Compound & Space group & System & Method & Remark & Result \\
\hline
BaTiO3 & C2221 & lanthanum-for-barium substitution (LaBa), under the most favorable growth conditions for the defect & ML-r2SCAN with HSE06 band edges & further charges may be stable & defect formation energy at mid-gap -1.60 eV \\
Sc2GeCuO6 & Cmc21 & - & ML-r2SCAN+U & - & mh 8.5 m_e \\